Ta₁₇.₁Si₁₃.₄O₆₉.₅ glass
functional: an ML model of a learned potential
density: 4.76 g/cc

amorphous Ta46As41Al13 oxynitride with 40% N
functional: an ML model of a learned potential
density: 5.92 g/cc

GaAsTeSe glass (atomic ratio Ga:As:Te:Se = 28:11:20:41)
functional: an ML model of a learned potential
density: 4.77 g/cc

Si–Al–O–N glass (19.3 at.% Si, 17.8 at.% Al, 57.8 at.% O and 5 at.% N)
functional: an ML model of a learned potential
density: 2.57 g/cc

Si₂₆.₁Al₅.₄Ta₂.₄O₆₆.₂ glass
functional: an ML model of a learned potential
density: 2.59 g/cc

amorphous 85.7SiO₂·8.6Y₂O₃·5.7Ta₂O₅
functional: an ML model of a learned potential
density: 3.11 g/cc

GaSbTeSe glass (atomic ratio Ga:Sb:Te:Se = 9:22:53:16)
functional: an ML model of a learned potential
density: 5.67 g/cc

Ge–Sr–O–N glass (31.4 at.% Ge, 4.3 at.% Sr, 58.5 at.% O and 5.8 at.% N)
functional: an ML model of a learned potential
density: 3.67 g/cc

Ta–Si–La–O–N glass (19.9 at.% Ta, 12.5 at.% Si, 1.3 at.% La, 45.8 at.% O and 20.6 at.% N)
functional: an ML model of a learned potential
density: 5.85 g/cc

Si–La–O–N glass (21.7 at.% Si, 18.5 at.% La, 37.1 at.% O and 22.7 at.% N)
functional: an ML model of a learned potential
density: 4.74 g/cc

SiTe glass (atomic ratio Si:Te = 47:53)
functional: an ML model of a learned potential
density: 4.08 g/cc

Si–La–O–N glass (35.2 at.% Si, 1.9 at.% La, 42.8 at.% O and 20.2 at.% N)
functional: an ML model of a learned potential
density: 2.79 g/cc

amorphous Sb43La39Y18 oxide
functional: an ML model of a learned potential
density: 5.28 g/cc

Al–Si–Y–O–N glass (17.8 at.% Al, 15.5 at.% Si, 4.5 at.% Y, 57.9 at.% O and 4.4 at.% N)
functional: an ML model of a learned potential
density: 2.96 g/cc

amorphous Si80Sr17Ti3 oxynitride with 30% N
functional: an ML model of a learned potential
density: 2.94 g/cc

HgAsTeS glass (atomic ratio Hg:As:Te:S = 16:34:44:6)
functional: an ML model of a learned potential
density: 5.30 g/cc

Ta–Si–Y–O–N glass (15.1 at.% Ta, 11.9 at.% Si, 8.1 at.% Y, 47.4 at.% O and 17.5 at.% N)
functional: an ML model of a learned potential
density: 5.77 g/cc

amorphous Al46Si44Ta10 oxide
functional: an ML model of a learned potential
density: 3.03 g/cc

Si–Mg–Sc–O–N glass (18.2 at.% Si, 12 at.% Mg, 11.2 at.% Sc, 45.1 at.% O and 13.5 at.% N)
functional: an ML model of a learned potential
density: 3.04 g/cc

Si–Sr–Al–O–N glass (21.4 at.% Si, 11.8 at.% Sr, 8.8 at.% Al, 38.3 at.% O and 19.7 at.% N)
functional: an ML model of a learned potential
density: 3.32 g/cc

Sc₂₃.₇Ta₁₁.₇O₆₄.₇ glass
functional: an ML model of a learned potential
density: 5.37 g/cc

GeAsSbSe glass (atomic ratio Ge:As:Sb:Se = 32:14:44:10)
functional: an ML model of a learned potential
density: 5.46 g/cc

Si₂₇Mg₉.₅O₆₃.₅ glass
functional: an ML model of a learned potential
density: 2.35 g/cc

amorphous Mg55Al23Si22 oxide
functional: an ML model of a learned potential
density: 2.80 g/cc